# Machine-learning estimates for possibly hypothetical materials (not calculations)

Formula	Theory	Dipole-induced potential shift at the interface [eV]
Pm-3m RbCaF3(100) on Fm-3m MgO(100)	ML-r2SCAN+rVV10	-1.40
Cmc21 Gd3GaO6(110) on R-3m Cs2O(0001)	ML-r2SCAN+rVV10	0.90
Pnma CaZrO<sub>3</sub>(001) on Pm-3m BaSnO<sub>3</sub>(110)	ML-r2SCAN+rVV10	-0.40
P4<sub>2</sub>/mnm TaO<sub>2</sub>(100) on Pm-3m CsCl(110)	ML-r2SCAN+rVV10	2.25
Pmmn Cu<sub>3</sub>Sn(100) on Pnma LaFeO<sub>3</sub>(110)	ML-r2SCAN+rVV10	1.07
P21/c SrNb2O6(010) on P63/mmc MoS2(0001)	ML-r2SCAN+rVV10	0.07
Fm-3m LiI(100) on R-3m B<sub>6</sub>O(0001)	ML-r2SCAN+rVV10	-1.34
P2/c Lu<sub>2</sub>WO<sub>6</sub>(001) on Fm-3m NaI(100)	ML-r2SCAN+rVV10	0.04
R-3m KBiS2(10-14) on C2/m In2Ge2O7(010)	ML-r2SCAN+rVV10	-0.84
Fm-3m LiF(100) on Im-3 IrSb<sub>3</sub>(110)	ML-r2SCAN+rVV10	-0.64
Fm-3m Li2O(111) on P63/mmc MoSe2(0001)	ML-r2SCAN+rVV10	-0.56
P3<sub>1</sub>21 Te(10-10) on Pm-3m LaAlO<sub>3</sub>(100)	ML-r2SCAN+rVV10	0.80
I4/mmm Bi<sub>2</sub>O<sub>2</sub>Te(103) on P-4m2 CdZnTe<sub>2</sub>(100) [zincblende (110)]	ML-r2SCAN+rVV10	-0.52
F-43m ZnTe(110) on F-43m ErNiSb(110)	ML-r2SCAN+rVV10	0.55
P3121 BaZnO2(0001) on Pmn21 AgCu2PS4(010)	ML-r2SCAN+rVV10	-1.33
Pnma Ir<sub>3</sub>Si<sub>4</sub>(100) on Pnma Sb<sub>2</sub>S<sub>3</sub>(101)	ML-r2SCAN+rVV10	-0.52
I-42m Ag<sub>2</sub>BaGeS<sub>4</sub>(100) on C2/m SrBi<sub>2</sub>O<sub>4</sub>(100)	ML-r2SCAN+rVV10	0.71
Pm-3m TlCl(110) on I-42d ZnGeP<sub>2</sub>(100)	ML-r2SCAN+rVV10	-0.77
Fm-3m GeTe(110) on R3m KNO<sub>3</sub>(11-20)	ML-r2SCAN+rVV10	0.43
Pn-3m Cu<sub>2</sub>O(110) on P4/nmm SnO(001)	ML-r2SCAN+rVV10	0.48
Im-3m Nb(110) on P2<sub>1</sub>3 FeSi(100)	ML-r2SCAN+rVV10	0.10
Pbca ZnSb(010) on P4/nmm SnO(001)	ML-r2SCAN+rVV10	0.37
Im-3m Cr(100) on C2/m Ga<sub>2</sub>O<sub>3</sub>(100)	ML-r2SCAN+rVV10	-0.22
P6/mmm YSi<sub>2</sub>(10-10) on Fm-3m LuN(100)	ML-r2SCAN+rVV10	1.76
Fm-3m AgBr(100) on P-3m1 Pr<sub>2</sub>O<sub>3</sub>(0001)	ML-r2SCAN+rVV10	0.40
P63/mmc LaSeF(0001) on Pnma PbCl2(100), fit 2	ML-r2SCAN+rVV10	-0.78
Fm-3m Pt(100) on Pbam PbZrO<sub>3</sub>(100), lattice match 3	ML-r2SCAN+rVV10	1.36
P-43m Cu<sub>3</sub>NbS<sub>4</sub>(110) on P2<sub>1</sub>/c As<sub>2</sub>Se<sub>3</sub>(010)	ML-r2SCAN+rVV10	0.35
P6<sub>3</sub>/mmc Zn(0001) on P-4m2 InGaSb<sub>2</sub>(001) [zincblende (100)]	ML-r2SCAN+rVV10	0.05
P2<sub>1</sub>/m TaSe<sub>3</sub>(10-2) on P2<sub>1</sub>3 ZrOS(110), lattice match 2	ML-r2SCAN+rVV10	-0.08
Fm-3m SrF<sub>2</sub>(110) on Imma MgB<sub>7</sub>(011)	ML-r2SCAN+rVV10	-2.26
Ccce AuSn4(001) on F-43m BN(110)	ML-r2SCAN+rVV10	-0.31